Crystal & Space group & Case & Functional & Four-phonon scattering as a percentage of all scattering of heat-carrying phonons \\
\hline
ZnFeLuO4 & C2 & at 300 K & ML-r2SCAN+U & 5.7 \\